# Learned estimates of DFT results for materials that may not exist

Ba<sub>6</sub>FeC<sub>2</sub>N<sub>7</sub> (Amm2, #38) by ML-r2SCAN => shear modulus 21.4 GPa
BaMoGa<sub>2</sub>O<sub>6</sub> (P-1, #2) by ML-r2SCAN+U (remark: without LO-TO splitting) => highest zone-center phonon frequency 774 cm-1
TiSrBr<sub>3</sub> (P312, #149), (10-11) slab, from the bulk band edges by ML-r2SCAN+U+rVV10 => ionization energy 4.43 eV
La(SiN2)Br (P21/m) by ML-r2SCAN => mean lattice thermal conductivity with one isotope of each element at 300 K by the Boltzmann equation in r2SCAN 4.6 W/(m K)
Rh<sub>6</sub>GaMn (P4/mmm, #123) by ML-r2SCAN => plasma frequency 4.28 eV
AgGaMo2O8 (P-3m1) by ML-r2SCAN => shear modulus 23.6 GPa
amorphous Sn–S (38 at.% Sn and 62 at.% S) by ML-r2SCAN+rVV10 (remark: a learned potential made the glass) => formation energy -0.31 eV/atom
GdO2 (I41/a) by ML-r2SCAN+rVV10 => bulk modulus 157 GPa
Al<sub>6</sub>As<sub>2</sub>S (C2/m, #12), (310) slab by an ML model of the study of adsorption in HSE06 (starting from r2SCAN's structures) => adsorption energy of Cl by HSE06 -1.51 eV
amorphous Al-B-O-N (cation ratio Al:B = 51:49, N/(N+O) = 0.24) by ML-r2SCAN (remark: a learned potential made the glass) => static dielectric constant 6.79
CdAl<sub>10</sub>Hf<sub>3</sub>SiN<sub>16</sub> (P6<sub>3</sub>/mmc, #194) by ML-HSE06, on the structure from r2SCAN => electronic permittivity in HSE06 5.10
NiZnBO<sub>3</sub>F (R-3c, #167) by ML-r2SCAN => hole mass 3.7 m_e
amorphous ZnZrYO<sub>x</sub> (Zn:Zr:Y = 41:38:21) by ML-r2SCAN+rVV10 (remark: a learned potential made the glass) => density 5.46 g/cm³
HfK<sub>2</sub>Ge<sub>2</sub>O<sub>7</sub> (Pbcn, #60) by ML-r2SCAN => shear modulus 41.5 GPa
GaMg<sub>2</sub>CuS<sub>4</sub> (I-4, #82) by ML-HSE06 => estimated band gap 3.00 eV
amorphous lanthanum aluminum oxide (Al/(La+Al) = 0.32) by ML-r2SCAN+rVV10 (remark: a learned potential made the glass) => formation energy -3.58 eV/atom
Al<sub>2</sub>InSb<sub>3</sub> (Cmc2<sub>1</sub>, #36), (010) slab by ML-r2SCAN+rVV10 => surface energy 0.60 J/m2
In<sub>0.5</sub>Ga<sub>0.5</sub>P<sub>0.875</sub>Sb<sub>0.125</sub>/Zn<sub>0.125</sub>Cd<sub>0.875</sub>S<sub>0.25</sub>Se<sub>0.75</sub>, (110) orientation, at the in-plane lattice constant of Zn<sub>0.25</sub>Mg<sub>0.75</sub>Se by ML-HSE06 + SOC (remark: this method failed a lab check) => hole barrier from the first layer into the second 0.77 eV
Pb3W on amorphous HfO2 by ML-r2SCAN (remark: a learned potential made the glass) => unrelaxed work of separation 0.30 J/m²
Rb<sub>2</sub>S(111)/Au(111) junction, lattice match 2 by ML-r2SCAN+rVV10 (remark: this method failed a lab check) => work of separation 0.51 J/m²
GeSn (12.5% Sn)/Si<sub>0.5</sub>Ge<sub>0.4375</sub>Sn<sub>0.0625</sub>, (001) orientation, at the in-plane lattice constant of Si<sub>0.25</sub>Ge<sub>0.75</sub> by ML-HSE06 + SOC (remark: this method failed a lab check) => hole barrier from the first layer into the second 0.63 eV
MnO<sub>2</sub> homobilayer by ML-r2SCAN+rVV10 (remark: this method failed a lab check) => work of separation 0.371 J/m²
Ba<sub>2</sub>NF(0001)/V<sub>2</sub>O<sub>5</sub>(001) junction, lattice match 2 by ML-r2SCAN+rVV10 with HSE06 band edges => valence offset (film less substrate) 2.13 eV
Hf3Zn on amorphous Al2O3 by ML-r2SCAN (remark: a learned potential made the glass) => unrelaxed work of separation 3.00 J/m²